F8Fr3Te (No. 121)
functional: ML-r2SCANh
electronic permittivity: 2.39

As2SiZn (No. 122)
functional: ML-HSEsol
electronic permittivity: 10.4